Within ML-r2SCAN+U, monoclinic F8Mn2SnZn [No. 4] is found to have a K0 of 57 GPa.
tetragonal CaFeIr7Sn24Sr7 [No. 107] was studied in ML-PBEsol, where its K0 equals 71 GPa.